Estimates, from a fitted model

# ML-estimated energy gap [electron-volts]; ML-estimated Young's modulus [GPa]; ML-estimated energy of formation [eV per atom]; ML-estimated high-frequency permittivity; ML-estimated polycrystalline bulk modulus [GPa]
Ba4La4SnS12: 2.50 64 -2.22 5.6 51
YbHo₃O₆: 4.56 184 -3.93 3.5 150
Sr₃Ag₂Ge₂Se₈: 1.93 51 -1.10 6.7 41.9
Sn₀.₀₄Pb₀.₉₆Se: 0.16 67 -0.50 24 52
BaTi(GeO₃)₃: 3.93 127 -2.46 3.4 101
Cs₃V₀.₀₅Ta₁.₉₅AsS₁₁: 2.06 24.1 -0.96 4.7 16.6
Na₂NiSe₂: 1.10 41.7 -0.86 5.9 34.9
AgHgAlS₃: 2.17 49.3 -0.65 5.9 56
Te₀.₀₁PbS₀.₉₉: 0.39 74 -0.50 18 53
S₀.₇₅O₀.₂₅: 2.69 17.8 -0.39 4.3 9.8
Cs0.2Rb0.8SnI3: 1.56 17.6 -0.98 5.6 12.8
K₂MgSn₃Se₈: 1.89 26.7 -0.82 5.5 19.0
Cs0.54K0.46SnI3: 1.49 18.2 -0.99 6.0 13.2
CuGa₀.₂₇In₀.₇₃S₂ (space group I-42d, No. 122): 1.65 75 -0.64 6.8 73
Ca₂SmTaO₆: 4.52 191 -3.48 4.1 145
Ce₀.₁₇La₀.₈₃O₁.₉: 3.08 160 -3.60 4.4 137